# Machine-learning estimates for possibly hypothetical materials

At the ML-r2SCAN+rVV10 level, amorphous Y0.47Zr0.21Hf0.17Al0.15OxNy (N/(N+O) = 0.7) (remark: a learned potential made the glass) shows a density (d) of 5.81 g cm⁻³. At the ML-r²SCAN level, the (11-20) facet of hexagonal Yb4OCl6 (space group P63mc, #186) shows an IP of 2.88 eV.